Please note that all values here are machine-learned estimates of the indicated method's results, not actual calculations or measurements. Some random noise has been added.

Within surrogate r2SCAN+rVV10, the interfacial work of separation for Au(111) deposited over a sheet density of 1.2e15 O atoms per cm² on Y2SiO5(-111) (X2 oxyorthosilicate structure) (remark: this method failed a lab check: a work of adhesion's change between two substrates) comes to about 1.4 J/m².
Surrogate r2SCAN predicts the relaxed interfacial work of separation for a film of In(101) on FeB-type TiSi(210) with an amount of Zr equivalent to 1.07 ML at the interface (remark: not checked against measurements) to be about 2.3 J/m2.
Q: What is the surrogate r2SCAN+rVV10 interfacial work of separation (both surfaces relaxed, impurity retained by the one that binds it more strongly) for W(110)/Fe2P-type Pd2Si(11-21) with 1.9 atoms/nm² of B between film and substrate (remark: this method has passed no lab check, and failed one on pairs that react)? A: 4.0 J/m².
For reference, the surrogate r2SCAN interfacial work of separation for the Li(110)/B-ended TiB2(0001) (aluminium diboride structure) stack with B at a coverage of 1.11 ML between the layers (remark: not checked against measurements) is about 2.6 J/m2.
When the Pd(001)/BaO-ended BaTiO3(001) (cubic perovskite structure) interface after the addition of P at 11.3 atoms per nm² (remark: this method failed a lab check: a work of adhesion's change between two substrates) is treated with surrogate r2SCAN+rVV10, the work of separation (relaxed separated slabs minus the joined interface, per unit area, with the impurity on its preferred side) is 1.05 J/m².
Applied to the CuZn(110)/ZrN(001) (rock salt structure) stack with an amount of N equivalent to 1/2 ML between the layers (remark: not checked against measurements), surrogate r2SCAN gives the film-substrate work of separation (including relaxation, with the impurity remaining on the surface where it is more stable) as 1.5 J/m2.
[surrogate r2SCAN] The relaxed work of separation (cost per unit area of detaching the film, with the impurity on the more favourable face) for the Sb(0001)/W2C(111) (ζ-Fe2N structure) interface with B at an areal density of 10.2 nm^-2 (remark: not checked against measurements) is 0.9 J/m2.
